Estimates, from a fitted model

For each compound: ML-estimated highest phonon frequency [cm⁻¹]; ML-estimated heat of formation [eV/atom]; ML-estimated θ_D [K]; ML-estimated bulk modulus [GPa]; ML-estimated thermal conductivity λ [W/(cm K)]
K₂Ag₂Hg₃P₆O₂₀ | 1164, -1.96, 291, 58, 0.0131
Er2AlGe2 | 305, -0.77, 301, 89, 0.140
PdMnO₂ (R3̄m, No. 166) | 645, -1.43, 393, 153, 0.488
Sr₂MgTeO₆ | 789, -2.66, 507, 140, 0.0350
EuFe₂S₃ | 374, -1.17, 268, 45.7, 0.0235
HfMnCrO₆ | 833, -2.54, 466, 147, 0.0412
La2Si4P6C | 687, -0.68, 395, 71, 0.0320
Ba₂CrCoO₆ | 772, -2.38, 350, 111, 0.0199
Sr₄PdS₆ | 350, -1.83, 285, 56, 0.0135
Cd₀.₇₄Mg₀.₂₆O | 425, -1.77, 404, 147, 0.061
BaZrTe3 | 210, -1.44, 179, 42.2, 0.0053
Au₂₁Si₁₀W₃ | 317, 0.01, 182, 152, 0.110
Mn2.85Si2Hg0.15Te6 | 477, -0.36, 160, 28.0, 0.0144
Rb₂Pd₃O₇ | 662, -0.91, 262, 54, 0.0444
RbAgPd₂ (P4/mmm, No. 123) | 205, -0.07, 184, 55, 0.54
CoTe₂HO₈ | 1602, -1.16, 400, 79, 0.0349
Co₅Sb₇ | 279, -0.16, 307, 110, 0.066
NbBe₃ | 694, -0.26, 737, 153, 0.51
RbAgC₀.₁Co₁.₉ | 407, 0.21, 158, 35.3, 0.132
LuAgI₄ | 157, -1.12, 111, 17.0, 0.00499
Rh₄Bi₃ | 221, -0.15, 207, 124, 0.088
BaMnH₉ | 2015, -0.18, 346, 27.2, 0.0224
V₂Ge₄O | 455, -0.62, 364, 116, 0.0294
Al₀.₁₁₄B₀.₀₀₆Ga₀.₃₈In₀.₅P | 450, -0.44, 360, 78, 0.071
Br₃Co (R32, No. 155) | 268, -0.59, 155, 15.6, 0.0119
AgCl₆Sb (R3̄, No. 148) | 331, -0.81, 152, 14.8, 0.0068
Pb₀.₅₄Sn₀.₄₆Se | 57.0, -0.46, 185, 50, 0.0106
Ca0.952Zn0.048O | 390, -3.23, 627, 114, 0.111
Ge₁₅Te₁₉ (P6₃/m, No. 176) | 201, -0.12, 168, 27.2, 0.0371
Rb3Cu2F7 | 489, -2.48, 270, 38.3, 0.0152
Na₃InSb₂Se₆ | 221, -0.74, 197, 28.2, 0.0052
Tc₃Br₇ | 309, -0.52, 126, 12.7, 0.0160